Neural-network predictions for materials that may not exist (not first-principles results).

[ML-r2SCAN with HSE06's shift] amorphous Sb40Ag21Bi39 (remark: a learned potential made the glass; this method failed a lab check): predicted Eg (Tauc) = 0.54 eV
[ML-r2SCAN with HSE06's shift] amorphous S54Zr46 oxynitride with 41% N (remark: a learned potential made the glass; this method failed a lab check): predicted Eg (Tauc) = 3.43 eV
[ML-r2SCAN with HSE06's shift] amorphous Al79Ta21 oxide (remark: a learned potential made the glass; this method failed a lab check): predicted Eg (Tauc) = 5.08 eV
[ML-r2SCAN with HSE06's shift] melt-quenched amorphous Te₇₂Se₁₆Ge₁₂ (remark: a learned potential made the glass; this method failed a lab check): predicted Eg (Tauc) = 0.67 eV